Estimated by a model fitted to DFT

Compound & Functional & Remark & W_sep [J/m²] \\
\hline
Mg(101̄0)/Sr₂Si(100) & ML-predicted r2SCAN+rVV10 & this method failed a lab check: work of separation & 0.93 \\
TiSb₂(101)/Pt(110) & ML-predicted r2SCAN+rVV10 & - & 3.74 \\
Ce(001)/GeO₂(0001) (quartz type) & ML-predicted r2SCAN+rVV10 & this method failed a lab check: a work of adhesion's change between two substrates & 1 \\
Pt₂B(0001)/SiS₂(100) & ML-predicted r2SCAN+rVV10 & this method failed a lab check: work of separation & 0.75 \\
TaB(111)/Gd₂BiO₂(101) & ML-predicted r2SCAN+rVV10 & - & 2.03 \\
RuS₂(100)/t-ZrO₂(001) & ML-predicted r2SCAN+rVV10 & - & 0.83 \\
NiSb(101̄0)/Rh₂P(111) & ML-predicted r2SCAN+rVV10 & - & 1.75 \\
Ag(111)/MnSb(101̄0) & ML-predicted r2SCAN+rVV10 & - & 1.39 \\
YSe(100)/Cu₂GeTe₃(010) & ML-predicted r2SCAN+rVV10 & - & 0.85 \\
Ta₂N(112̄1̄)/ZnF₂(101) & ML-predicted r2SCAN+rVV10 & this method failed a lab check: work of separation & 1.83 \\
CrN(100)/BaCu₂O₂(001) & ML-predicted r2SCAN+rVV10 & - & 1.37 \\
P63mc Ru7B3(10-10) on Pnma CuSbS2(100) & ML-predicted r2SCAN+rVV10 & this method failed a lab check: work of separation & 2.31 \\
Ga(010)/ilmenite-structured MgTiO₃(0001) & ML-predicted r2SCAN+rVV10 & this method failed a lab check: a work of adhesion's change between two substrates & 0.69 \\
β-Co(111)/InF₃(011̄2) & ML-predicted r2SCAN+rVV10 & this method failed a lab check: work of separation & 0.96 \\
NbGe₂(101̄1)/LiCl(100) & ML-predicted r2SCAN+rVV10 & this method failed a lab check: work of separation & 0.39 \\
YB₄(100)/ZrGeTe₄(010) & ML-predicted r2SCAN+rVV10 & this method failed a lab check: work of separation & 1.31 \\